# A fitted model's guesses for materials that may not exist (not calculations)

ML-DFT (r2SCAN) run on La₅AuZn₁₉ (space group I4mm, No. 107) finished: LSPR quality factor −ε′/ε″ (λ = 633 nm) = 0.4
ML-DFT (r2SCAN) run on Yb₁₀FeCo₂Ni₃Pt₆ (space group P31m, No. 157) finished: LSPR quality factor −ε′/ε″ (λ = 633 nm) = 0.2